Surrogate-model predictions for possibly hypothetical materials (not first-principles results)

crystal & space group & system & functional & frequency below which phonons contribute 90% of κ$_L$ [1/cm] \\
\hline
BeTe$_2$ & Pa$\bar{3}$ & for T = 300 K & ML-DFT-r2SCAN & 94 \\
Bi31TcAs16S32 & Pm & at 300 K & ML-r2SCAN+rVV10 & 100 \\
BaY$_4$SnGe$_2$O$_{12}$ & C2 & for T = 300 K & ML-DFT-r2SCAN & 191 \\
HgMnTeO6 & P-31c & at 300 K & ML-r2SCAN+U & 282 \\
ZnMnZr$_2$O$_6$ & R3 & for T = 300 K & ML-r2SCAN+U & 195 \\
Mg$_2$FeCO$_6$ & R3 & for T = 300 K & ML-r2SCAN+U & 209 \\
C$_{14}$H$_{17}$N$_5$ & P$\bar{1}$ & for T = 300 K & ML-r2SCAN+rVV10 & 130 \\
LiZnN & Pnma & at 300 K & ML-DFT-r2SCAN & 200 \\
spinel cobalt rhodite & - & for T = 300 K & ML-r2SCAN+U & 193 \\
AuInSe$_2$ & R$\bar{3}$m & for T = 300 K & ML-r2SCAN+rVV10 & 83 \\
SrSnAs$_2$ & I$\bar{4}$2d & for T = 300 K & ML-r2SCAN+rVV10 & 119 \\
InB$_7$Se$_6$N$_8$ & P1 & for T = 300 K & ML-DFT-r2SCAN & 348 \\